Surrogate-model predictions

Q: What does ML-DFT (r2SCAN) give for diffusion of interstitial sodium in MgO (1+ charge state)?
A: The migration barrier is 1.18 eV.